Surrogate-model predictions

| compound | theory | remark | work of separation [J/m²] |
|---|---|---|---|
| cubic ScSb(100) deposited on CrSi2-type NbGe2(10-10) | surrogate r2SCAN+rVV10 | - | 1.54 |
| P63/m Ti3Se4(10-10) on Fm-3m Cs2ZrCl6(100) | surrogate r2SCAN+rVV10 | this method failed a lab check: work of separation | 0.54 |
| face-centered cubic Rh(110) deposited on tetragonal SnO2(110) | surrogate r2SCAN+rVV10 | this method failed a lab check: work of separation | 1.83 |
| tetragonal YSi2(103) deposited on tetragonal AgInS2(101) | surrogate r2SCAN+rVV10 | this method failed a lab check: work of separation | 0.92 |
| cubic RuAl(110) deposited on pyrite-type PdAs2(110) | surrogate r2SCAN+rVV10 | - | 2.85 |
| hexagonal Nd(0001) deposited on monoclinic ZrO2(110) | surrogate r2SCAN+rVV10 | this method failed a lab check: work of separation | 1.65 |
| loellingite FeAs2(010) deposited on cubic ZnS(110) | surrogate r2SCAN+rVV10 | - | 1.11 |
| Ni2Si(100)–RuAl(110) interface | surrogate r2SCAN+rVV10 | this method has passed no lab check, and failed one on pairs that react | 3.77 |
| CsCl-type HoMg(100) deposited on orthorhombic antiperovskite Ba3GeO(010) | surrogate r2SCAN+rVV10 | this method failed a lab check: work of separation | 1.38 |
| monoclinic HfZrO4(001) [ferroelectric hafnia (100)] deposited on cubic Lu2Ti2O7(100) | surrogate r2SCAN+rVV10 | - | 2.22 |
| cubic FeRh(100) deposited on cubic LaAlO3(110) | surrogate r2SCAN+rVV10 | this method failed a lab check: work of separation | 1.95 |
| body-centered cubic Ta(100) deposited on rhombohedral KYS2(10-14) | surrogate r2SCAN+rVV10 | this method failed a lab check: work of separation | 1.22 |